About these data: all values are estimated by a machine-learned model of the named method and are neither calculated nor measured. Some random noise has been added.

Note on C on As's site next to P on As's site in cubic BAs (F-43m): pair binding energy for neutral pair from neutral constituents (energy released on pairing) with estimated HSE06 is 0.5 eV.
For S on O's site next to Sb on O's site in alpha-quartz GeO2 (P3121), we find the estimated HSE06 binding energy E_b (positive if bound) for neutral pair from neutral constituents to be -0.30 eV.
According to estimated HSE06, the pair binding energy (neutral pair from neutral constituents, energy released on pairing) for the (Cr_i + V_O) complex in Cu2O (Pn-3m, No. 224) equals about 1.54 eV.
We consider Cr on La's site next to Pt on Al's site in rhombohedral LaAlO3 (R-3c), for which the estimated HSE06 binding energy (positive if they attract) (between neutral defects) is 0.7 eV.
